Values estimated by a neural network:

1. BiCd3Al5Te9 (space group Pm): ML-r2SCAN+rVV10 bulk modulus 34.1 GPa
2. calcium yttrium titanium oxide CaY2TiO6 (space group R3, rhombohedral), Eu on the Ca site (Eu_Ca): ML-r2SCAN with HSE06 band edges (remark: further charges may be stable) transition level above valence band (+1/0) 3.35 eV